ML-r2SCAN gives a neutral N vacancy in Zr3V3N in Fd-3m (N-rich) a formation energy of 4.5 eV. ML-r2SCAN+D4 gives a Va(Te)^× center in ThZr3Te8 in P-3m1 (Te-rich chemical potentials) a formation energy of 2.9 eV. ML-r2SCAN+D4 gives a Va(Se)^× center in Pt2GaHgSe8 in C2/m (Se-rich chemical potentials) a formation energy of 0.5 eV. ML-r2SCAN+rVV10 predicts that a Va(Si)^× center in HgAl2SiAs4 in I-4 (Si-rich chemical potentials) has a formation energy of 2.7 eV. ML-r2SCAN predicts that a Va(N)^× center in Al29TiO32N18 in Cm (N-rich chemical potentials) has a formation energy of 0.9 eV. ML-r2SCAN predicts that a Va(Fe)^× center in TiFe14Ga in Cmmm (Fe-rich chemical potentials) has a formation energy of 1.6 eV. ML-r2SCAN+U gives a Va(Pa)^× center in Pa3P3S8O4 in Cmcm (Pa-rich chemical potentials) a formation energy of 7.3 eV. ML-r2SCAN+rVV10 gives a Va(Nb)^× center in Nb2Te10PdRh in C2/m (Nb-rich chemical potentials) a formation energy of 3.4 eV. ML-r2SCAN+rVV10 predicts that a Va(Sb)^× center in ScSb in F-43m (Sb-rich chemical potentials) has a formation energy of 3.7 eV. ML-r2SCAN gives a Va(Rb)^× center in RbK3Si8 in P6/mmm (Rb-rich chemical potentials) a formation energy of 1.2 eV. ML-r2SCAN predicts that a neutral P vacancy in CP2O7 in P63/m (P-rich) has a formation energy of 11.1 eV. ML-r2SCAN predicts that a Va(Ba)^× center in Ba2Zn2Al3 in C2/m (Ba-rich chemical potentials) has a formation energy of 1.9 eV. ML-r2SCAN+rVV10 gives a neutral Rb vacancy in Rb4P3 in Cmcm (Rb-rich) a formation energy of 1.3 eV. ML-r2SCAN predicts that a Va(O)^× center in Zn2InO4 in C2/m (O-rich chemical potentials) has a formation energy of 0.6 eV. ML-r2SCAN gives a Va(Sc)^× center in Sc6Ni2Ru in I4/mcm (Sc-rich chemical potentials) a formation energy of 1.6 eV. ML-r2SCAN+U gives a neutral O vacancy in Ba2NiSeO6 in R-3m (O-rich) a formation energy of 2.1 eV.